Formula & Symmetry & Theory & Solar absorptance α$_{s}$ (opaque) [%] \\
\hline
Mn6C3O2N & C2/m & ML-r²SCAN & 51.8 \\
OsPrAsO & P4/nmm, No. 129 & ML-r²SCAN & 61.1 \\